Surrogate-model predictions for possibly hypothetical materials:

Task: estimate the ML-r2SCAN result for intermetallic HfIn3Al2 (R3m).
Answer: elastic constant C44 31.7 GPa

Q: What does ML-r2SCAN give for strontium metaantimonate (SrSb2O6) (P-31m)?
A: The phonon free energy at 100 K is 68.2 meV/atom.